Estimated by a model fitted to DFT

Compound; Method; Remark; Ideal work of separation [J m⁻²]
Ir4Si5(001)/Sr2Nb5O9(001) stack; ML-estimated r²SCAN+rVV10; -; 1.38
LiI(100)/SrAgP(10-10) stack; ML-estimated r²SCAN+rVV10; -; 0.5
SrSi6N8(010)/KAlF4(001) stack; ML-estimated r²SCAN+rVV10; -; 0.19
KBr(110) (rock salt structure) with an In(101) overlayer; ML-estimated r²SCAN+rVV10; this method failed a lab check: a work of adhesion's change between two substrates; 0.28
bcc W(110)/AlSb(100) stack; ML-estimated r²SCAN+rVV10; this method failed a lab check: work of separation; 3.03
Ce(111) on Sr2TiO4(001) (K2NiF4 structure); ML-estimated r²SCAN+rVV10; this method failed a lab check: a work of adhesion's change between two substrates; 1.69
Cc Cu2GeS3(010) on Pnma GdGaO3(100); ML-estimated r²SCAN+rVV10; -; 1.27
MoP(10-10)/BaSiF6(11-20) stack; ML-estimated r²SCAN+rVV10; this method failed a lab check: work of separation; 0.26
NiSb2(010)/MnAs(10-11) stack; ML-estimated r²SCAN+rVV10; -; 1.3
Al(111)/Be(10-11) stack; ML-estimated r²SCAN+rVV10; -; 2.14
Ta(100)/Sr2Ge(010) stack; ML-estimated r²SCAN+rVV10; this method failed a lab check: work of separation; 2.01
HfSi2(021)/Fe(110) stack; ML-estimated r²SCAN+rVV10; -; 3.83
MoB(110) (α-MoB structure) with an Au(111) overlayer; ML-estimated r²SCAN+rVV10; this method has passed no lab check, and failed one on pairs that react; 2.6
CuTe(001)/SnO2(101) stack; ML-estimated r²SCAN+rVV10; this method failed a lab check: work of separation; 0.38
Ti2Se(100)/Ta(110) stack; ML-estimated r²SCAN+rVV10; -; 3.85
Fd-3m TiW(100) [bcc (100)] on P-3m1 CaCd2P2(0001); ML-estimated r²SCAN+rVV10; this method failed a lab check: work of separation; 2.15